Estimates for ideal, clean interfaces

Task: estimate the surrogate r²SCAN+rVV10 result for cubic Fe₃O₄(100) on tetragonal HfO₂(001) (remark: this method failed a lab check: work of separation).
Answer: work of separation 1.21 J/m^2

Q: What does surrogate r²SCAN+rVV10 give for P63/mmc Ta3AlC2(0001) on R-3c Al2O3(0001) (remark: this method failed a lab check: work of separation)?
A: The work of separation is 1.55 J/m^2.

Task: estimate the surrogate r²SCAN+rVV10 result for orthorhombic Ir₂Si(001) on orthorhombic HfGeTe₄(010) (remark: this method failed a lab check: work of separation).
Answer: work of separation 1.28 J/m^2

Q: What does surrogate r²SCAN+rVV10 give for anti-ThCr2Si2-type La₂BiO₂(103) on cubic Si(110) (remark: this method failed a lab check: work of separation)?
A: The work of separation is 1.66 J/m^2.

Task: estimate the surrogate r²SCAN+rVV10 result for cubic HfRu(100) on hexagonal YCu₅(0001).
Answer: work of separation 3.91 J/m^2

Task: estimate the surrogate r²SCAN+rVV10 result for cubic FeNi₃(100) on triclinic HfZrO₄(001) [baddeleyite (001)] (remark: this method failed a lab check: work of separation).
Answer: work of separation 2.41 J/m^2

Q: What does surrogate r²SCAN+rVV10 give for R-3m RbNdSe2(0001) on P63/m Si3N4(10-10)?
A: The work of separation is 0.75 J/m^2.

Task: estimate the surrogate r²SCAN+rVV10 result for tetragonal Mo₂B(001) on tetragonal BaTiO₃(100) (remark: this method failed a lab check: work of separation).
Answer: work of separation 3.46 J/m^2

Q: What does surrogate r²SCAN+rVV10 give for Pnma ThS2(001) on P63mc CdSe(11-20)?
A: The work of separation is 0.53 J/m^2.

Task: estimate the surrogate r²SCAN+rVV10 result for P-3m1 TiTe2(0001) on P-31m Li2ZrF6(10-10) (remark: this method failed a lab check: work of separation).
Answer: work of separation 0.17 J/m^2

Q: What does surrogate r²SCAN+rVV10 give for fcc Co(111) on rock-salt TbTe(100)?
A: The work of separation is 2.19 J/m^2.

Task: estimate the surrogate r²SCAN+rVV10 result for P6/mmm LaCu2(10-11) on Fm-3m TaN(100).
Answer: work of separation 1.8 J/m^2

Task: estimate the surrogate r²SCAN+rVV10 result for hexagonal Mg(101̄1) on zinc-blende BeTe(110) (remark: this method failed a lab check: work of separation).
Answer: work of separation 0.69 J/m^2

Task: estimate the surrogate r²SCAN+rVV10 result for tetragonal MnPd(001) on hexagonal Al₅C₃N(0001) (remark: this method failed a lab check: work of separation).
Answer: work of separation 1.79 J/m^2

Task: estimate the surrogate r²SCAN+rVV10 result for TaN(101̄0) (P6̄m2) on orthorhombic PbBi₂S₄(001) (remark: this method failed a lab check: work of separation).
Answer: work of separation 0.45 J/m^2

Task: estimate the surrogate r²SCAN+rVV10 result for CsCl-type TmTl(110) on bcc Na(100).
Answer: work of separation 0.85 J/m^2

Q: What does surrogate r²SCAN+rVV10 give for trigonal Ge₂Sb₂Te₅(0001) on trigonal MgO₂H₂(0001)?
A: The work of separation is 0.22 J/m^2.

Task: estimate the surrogate r²SCAN+rVV10 result for I4/mmm Bi2O2Se(112) on P212121 BaGeO3(001).
Answer: work of separation 0.79 J/m^2

Task: estimate the surrogate r²SCAN+rVV10 result for hexagonal Pt₂Si₃(0001) on bcc Nb(111).
Answer: work of separation 4.33 J/m^2

Q: What does surrogate r²SCAN+rVV10 give for cubic Nb₃Pt(100) on orthorhombic GeAsSe(001) (remark: this method failed a lab check: work of separation)?
A: The work of separation is 2.77 J/m^2.

Q: What does surrogate r²SCAN+rVV10 give for tetragonal CoPt(101) on CsCl-type HoHg(111)?
A: The work of separation is 3.33 J/m^2.

Q: What does surrogate r²SCAN+rVV10 give for Pd(111) in contact with ZnF₂(110) (remark: this method failed a lab check: a work of adhesion's change between two substrates)?
A: The work of separation is 0.77 J/m^2.

Task: estimate the surrogate r²SCAN+rVV10 result for cubic HfN(100) on tetragonal LaOBr(001) (remark: this method failed a lab check: work of separation).
Answer: work of separation 0.6 J/m^2

Task: estimate the surrogate r²SCAN+rVV10 result for AlB2-type YbSi₂(101̄1) on CsCl-type ThTe(100).
Answer: work of separation 2.57 J/m^2